Calculated results with some random noise added

monoclinic HfO2 (space group P21/c), Mg on Hf's site next to N on O's site; approximate HSE06 hybrid DFT (remark: the host may rearrange around Mg_Hf–N_O(+5); Mg_Hf–N_O(+5) may not be converged; the host may rearrange around Mg_Hf(+1)); complex binding energy for (Mg_Hf–N_O)^{•••••} from Mg_Hf^{•} + N_O^{••••} (energy released on pairing) 1.94 eV
θ-aluminium oxide, H_i diffusion, +1 charge state; approximate r2SCAN meta-GGA; migration barrier height along [0 1 0] 0.4 eV
wurtzite GaN (space group P63mc), Al on Ga's site next to B on Ga's site; approximate HSE06 hybrid DFT; complex binding energy for (Al_Ga–B_Ga)^{•} from Al_Ga^{×} + B_Ga^{•} (energy released on pairing) -0.22 eV